Estimated by a model fitted to DFT

3C-SiC, H substituting Si and migrating via a Si vacancy [+1]; ML-predicted r2SCAN; rate-limiting migration barrier 4.14 eV
MgO, P in interstitial configuration, q = +5, rock-salt; ML-r2SCAN; migration energy 3.2 eV